Estimated by a model fitted to DFT

Task: estimate the ML-predicted r2SCAN+rVV10 result for a P-62m TaN(10-10)/P6_3/mmc Ru2B3(10-11) junction.
Answer: work of separation per unit area 4.2 J m⁻²

Task: estimate the ML-predicted r2SCAN+rVV10 result for a P6_322 Ni3N(0001)/P-3m1 TiS2(0001) junction (remark: this method failed a lab check: work of separation).
Answer: work of separation per unit area 2.1 J m⁻²

Q: What does ML-predicted r2SCAN+rVV10 give for Li(110)/Ta2Si(101) (remark: this method has passed no lab check, and failed one on pairs that react)?
A: The interface separation energy is 2 J m⁻².

Q: What does ML-predicted r2SCAN+rVV10 give for Sb(0001)/HfGeO4(001) (remark: this method failed a lab check: a work of adhesion's change between two substrates)?
A: The interface separation energy is 0.3 J m⁻².

Q: What does ML-predicted r2SCAN+rVV10 give for a F-43m NiMnSb(111)/I4_1/amd ThCl4(101) junction (remark: this method failed a lab check: work of separation)?
A: The work of separation per unit area is 0.7 J m⁻².

Task: estimate the ML-predicted r2SCAN+rVV10 result for P63/mmc Os(0001) on R-3 CrGeTe3(0001) (remark: this method failed a lab check: work of separation).
Answer: work of separation per unit area 1.1 J m⁻²

Task: estimate the ML-predicted r2SCAN+rVV10 result for an I4/mmm NbPd3(001)/Pm-3m YbIn(111) junction.
Answer: work of separation per unit area 2.9 J m⁻²

Q: What does ML-predicted r2SCAN+rVV10 give for a Fm-3m PbS(100)/I-42d AgAlSe2(101) junction?
A: The work of separation per unit area is 0.5 J m⁻².

Task: estimate the ML-predicted r2SCAN+rVV10 result for an Im-3m W(110)/P3_121 GeO2(10-10) junction (remark: this method failed a lab check: work of separation).
Answer: work of separation per unit area 3.4 J m⁻²

Task: estimate the ML-predicted r2SCAN+rVV10 result for a P4_2/mnm MgF2(110)/Fdd2 Au2O3(100) junction.
Answer: work of separation per unit area 0.6 J m⁻²

Q: What does ML-predicted r2SCAN+rVV10 give for an I4/mcm Nb5Si3(110)/Pm-3m YZn(111) junction?
A: The work of separation per unit area is 3.2 J m⁻².

Task: estimate the ML-predicted r2SCAN+rVV10 result for a Fm-3m Rh2P(111)/P6_3/mmc Ti(0001) junction.
Answer: work of separation per unit area 4.5 J m⁻²

Q: What does ML-predicted r2SCAN+rVV10 give for a Fd-3m Co3O4(100)/F-43m AlP(100) junction?
A: The work of separation per unit area is 3.6 J m⁻².

Task: estimate the ML-predicted r2SCAN+rVV10 result for a R-3c LaCuO3(11-20)/Fm-3m LiBr(110) junction (remark: this method failed a lab check: work of separation).
Answer: work of separation per unit area 1 J m⁻²

Q: What does ML-predicted r2SCAN+rVV10 give for a P2_1/c Co2Al9(001)/Pm-3m BaZrO3(110) junction (remark: this method failed a lab check: work of separation)?
A: The work of separation per unit area is 1.6 J m⁻².

Q: What does ML-predicted r2SCAN+rVV10 give for a Pm-3m SrMg(110)/R-3m RbTmS2(10-14) junction (remark: this method failed a lab check: work of separation)?
A: The work of separation per unit area is 1.1 J m⁻².